Values estimated by a neural network for known or invented materials (not calculations).

Formula & Theory & Remark & Schottky barrier height for electrons [eV] \\
\hline
Zn(0001)/1L-WSi2N4 & ML-r²SCAN+rVV10 with HSE06 band edges & this method failed a lab check & 0.96 \\
monolayer ZrSe3 on Sb(01-12) & ML-r²SCAN+rVV10 with HSE06 band edges & this method failed a lab check & 0.42 \\